Estimates, from a fitted model

# ML-estimated coefficient of linear thermal expansion [×10⁻⁶ K⁻¹]; ML-estimated heat conductivity [W/mK]; ML-estimated energy of formation [eV/atom]; ML-estimated bulk modulus B [GPa]
Pr2MoCo2 = 10.9 3.94 -0.06 77
Cs2Co2TeO6 = 18.9 1.63 -1.5 48
TlP3H18 = 31.8 1.61 0.10 7.7
Cu8Pb3 (No. 166) = 20.4 52 0.07 90
germanium carbide (GeC) = 3.4 536 0.12 200
copper(II) iodide (CuI2) (No. 142) = 23.1 1.26 -0.24 19
ZnTeO4 = 7.3 10.7 -1.4 160
La2CSe = 9.6 2.67 -1.4 78